Crystal  Space group  Case  Method  Remark  Result
Mn4WTi5  C2/m  neutral Mn-site vacancy, manganese-rich environment  ML-DFT-r2SCAN  -  energy of formation 1.69 eV
GaCo3Ta3SiAs  C222  Ga on the Ta site  ML-r2SCAN+rVV10 with HSE06 band edges  further charges may be stable  transition level ε(+/0) measured from the VBM 0.42 eV
Mg7SnN6  Ibam  -  ML-DFT-r2SCAN  without LO-TO splitting  maximum zone-center phonon frequency (no LO-TO splitting) 709 cm^-1
interface of AlSb with InGaSb (In content 43.75%), strained to CdSe0.125Te0.875 (001)  -  -  ML-HSE06 + SOC  this method failed a lab check  valence band offset ΔEv (positive if lower in the second layer) -0.39 eV
non-crystalline indium hafnium tungsten oxide (Hf/(In+Hf+W) = 0.1, W/(In+Hf+W) = 0.07)  -  -  ML-r2SCAN with HSE06's shift  a learned potential made the glass; this method failed a lab check  estimated E_Tauc 2.82 eV
ZnAg2GeS4  I-42m  -  ML-r2SCAN and r2SCAN+rVV10  -  static k value 9.1
Ni3Os2Si5  P212121  (001) surface  an ML model of the study of adsorption in HSE06+D4 (starting from r2SCAN+rVV10's structures)  -  ΔE_ads(CO) at the HSE06-D4 level -1.95 eV
CaGe2 on c-BN(110)  -  -  ML-DFT-r2SCAN  -  interface energy 2.91 J/m^2
Bi2La6ON(110) surface  Fm-3m  -  ML-DFT-r2SCAN  -  workfunction 2.71 eV
Ba3Mg2Zn4Ir3Os6  R3m  -  ML-DFT-r2SCAN  -  modulus of elasticity in shear 37.0 GPa
SnAl2Pd2Ir  P4/mmm  -  ML-DFT-r2SCAN  -  ΔHf -0.69 eV per atom
Pnma SrCaSn(100) on Fm-3m Cs2SnCl6(110)  -  -  ML-r2SCAN+rVV10 with HSE06 band edges  -  valence band offset ΔEv (positive if lower in the substrate) 3.57 eV